compound, space group, system, theory, result
Sc6BTe5, "C2/m, monoclinic", -, ML-r2SCAN+rVV10, maximum phonon gap width Δω_max 125 1/cm
IrTe6I3, "R-3c, rhombohedral", at 300 K, ML-r2SCAN+rVV10, phonon thermal conductivity 1.06 W m⁻¹ K⁻¹